A fitted model's guesses for known or invented materials:

When Cd2MgRuO6 (I4/m) is calculated with ML-r2SCAN, the DFT+SOC formation energy is -1.5 eV per atom.
When Ce2 Ge2 Ni1 (#12) is calculated with ML-r2SCAN, the shear wave velocity is 2.3 km s⁻¹.
We ran ML-r2SCAN+rVV10 on a-Ge₅₂Sb₁₆Te₂₀Se₁₂ (remark: a learned potential made the glass) and found that its average coordination number Z is 3.
We ran ML-r2SCAN on Cu2 Pd5 Si1 (#1) and found that its crystal density is 10 g/cc.
When Ge2 Ru2 Tb1 (#139) is calculated with ML-r2SCAN, the worst-axis ρ0λ is 19 ×10⁻¹⁶ Ω m².
We ran ML-r2SCAN on Hg1 La1 O5 (#2) and found that its P-wave velocity VP is 3.6 km s⁻¹.
We ran ML-r2SCAN on C3 Ga5 N1 (#186) and found that its vibrational zero-point energy is 70 meV per atom.
We ran ML-r2SCAN on Al1 Fe1 Mg4 Pd2 Sr2 (#44) and found that its spectral width of the hyperbolic regime is 0.00 eV.